Estimates for ideal, clean interfaces

## P-6m2 LiPd(0001) on R-3m Bi2Te3(0001)
ML-r²SCAN+rVV10 results
remark: this method failed a lab check: work of separation
interface separation energy: 1.3 J m⁻²

## BAs(111)B/InN(0001)B interface
ML-r²SCAN+rVV10 results
interface separation energy: 3.4 J m⁻²

## TaO2(110)/cubic SrZrO3(110) interface
ML-r²SCAN+rVV10 results
remark: this method failed a lab check: work of separation
interface separation energy: 1.4 J m⁻²

## LiGa(110)/VNi3(101) interface
ML-r²SCAN+rVV10 results
interface separation energy: 3.3 J m⁻²

## CaMg2Sb2(0001)/OsAl2(001) interface
ML-r²SCAN+rVV10 results
interface separation energy: 1.3 J m⁻²

## Ti4O5(101)/CaZnF4(112) interface
ML-r²SCAN+rVV10 results
remark: this method failed a lab check: work of separation
interface separation energy: 2.5 J m⁻²

## NbSi2(10-10)/ScAl3(110) interface
ML-r²SCAN+rVV10 results
interface separation energy: 3 J m⁻²

## CsAu(110)/Cu2ZnSiTe4(110) interface
ML-r²SCAN+rVV10 results
interface separation energy: 0.7 J m⁻²